Learned estimates of DFT results (not simulated directly):

With ML-DFT-PBEsol, we obtain for orthorhombic Cr6ON2 (space group Pnnm) a resistivity at 300 K of 113 μΩ cm.
Calculations on orthorhombic Ac3In11 (space group Immm) with ML-DFT-PBEsol yield a resistivity at 300 K of 42.8 μΩ cm.
Calculations on triclinic CaCuSiSn2Os (space group P1) with ML-DFT-r2SCAN yield a resistivity at 300 K of 43.2 μΩ cm.
With ML-DFT-r2SCAN, we obtain for cubic GaAgSb (space group F-43m) a resistivity at 300 K of 19.0 μΩ cm.
Calculations on orthorhombic CuSi22Ni2Mo3 (space group Imm2) with ML-DFT-PBEsol yield a resistivity at 300 K of 60 μΩ cm.
With ML-DFT-PBEsol, we obtain for ScMg2Ir (space group I4/mmm) a resistivity at 300 K of 14.2 μΩ cm.
Calculations on orthorhombic LaPGa (space group Pnma) with ML-DFT-r2SCAN yield a resistivity at 300 K of 75 μΩ cm.
With ML-PBEsol + SOC, we obtain for cubic MgRu2Sn (space group Fm-3m) a resistivity at 300 K of 10.5 μΩ cm.
With ML-DFT-r2SCAN, we obtain for Ti3VC2N2 (space group Pm-3m) a resistivity at 300 K of 30.1 μΩ cm.
With ML-PBEsol + SOC, we obtain for cubic Ni4H (space group Pm-3m) a resistivity at 300 K of 7.3 μΩ cm.
With ML-DFT-r2SCAN, we obtain for cubic AlNi2Sb (space group Fm-3m) a resistivity at 300 K of 21.3 μΩ cm.
Calculations on cubic DyTaTi4V6C4 (space group Pm-3m) with ML-DFT-r2SCAN yield a resistivity at 300 K of 75 μΩ cm.
Calculations on hexagonal Rh2GeSn2 (space group P-6m2) with ML-DFT-r2SCAN yield a resistivity at 300 K of 15.2 μΩ cm.
Calculations on LiBa2N (space group P42/nmc) with ML-DFT-PBEsol yield a resistivity at 300 K of 44.7 μΩ cm.
Calculations on Ca6La2Zn3In4IrRu (space group P3m1) with ML-DFT-r2SCAN yield a resistivity at 300 K of 100 μΩ cm.
With ML-DFT-r2SCAN, we obtain for Y13Ga25Cu6Ag2 (space group R-3m) a resistivity at 300 K of 46.0 μΩ cm.
Calculations on tetragonal LaAgBi2AsPd8Ru (space group I4_1md) with ML-PBEsol + SOC yield a resistivity at 300 K of 39.4 μΩ cm.
Calculations on cubic Al7Tl (space group Im-3m) with ML-DFT-PBEsol yield a resistivity at 300 K of 5.6 μΩ cm.
With ML-DFT-r2SCAN, we obtain for rhombohedral Ti3Re3AsC3 (space group R-3) a resistivity at 300 K of 77 μΩ cm.
With ML-DFT-PBEsol, we obtain for EuRh (space group Pm-3m) a resistivity at 300 K of 15.2 μΩ cm.
With ML-DFT-PBEsol, we obtain for rhombohedral Li2SrMg2Ge2 (space group R-3m) a resistivity at 300 K of 59 μΩ cm.
With ML-DFT-r2SCAN, we obtain for cubic MnNiRhGa (space group F-43m) a resistivity at 300 K of 9.6 μΩ cm.
With ML-DFT-r2SCAN, we obtain for tetragonal thorium monosilicide (ThSi) (space group I4_1/amd) a resistivity at 300 K of 46.0 μΩ cm.
With ML-DFT-r2SCAN, we obtain for tetragonal Sc2Ga (space group I4/mcm) a resistivity at 300 K of 59 μΩ cm.